Approximate values from a learned model for known or invented materials.

Calculations on Mg0.3125Zn0.6875O/In0.0625Ga0.9375N on AlN(0001) with ML-HSE06 with spin–orbit coupling (remark: this method failed a lab check) yield a conduction band step from Mg0.3125Zn0.6875O to In0.0625Ga0.9375N of -0.24 eV. Calculations on RbDyS2 (0001) (R-3m) on top of ZnSnSb2 (100) (I-42d), fit 3 with ML-r2SCAN+rVV10 with HSE06 band edges (remark: 4f levels left out) yield a valence band step from ZnSnSb2 to RbDyS2 of -0.15 eV. With ML-r2SCAN and HSE06, we obtain for rhombohedral Sr3RhAmO6 (#167) an optical dielectric constant of 4.34. With ML-r²SCAN, we obtain for triclinic Na10Ge3Pb2Se15 (#1) a clamped-ion permittivity ε_∞ computed with the r2SCAN functional of 5.60.